Cd2 Rb2 S1 Se2(001) slab (C2/m); ML-r2SCAN+rVV10; VBM depth below vacuum: 4.13 eV
molybdenum trioxide(010) slab (Pnma); ML-r²SCAN; VBM depth below vacuum: 8.75 eV
K4 O5 Ru1(100) slab (C2); ML-r²SCAN; VBM depth below vacuum: 2.44 eV
K3PaSn2Te6 (C2/m), (021) surface; ML-r2SCAN+rVV10; VBM depth below vacuum: 4.14 eV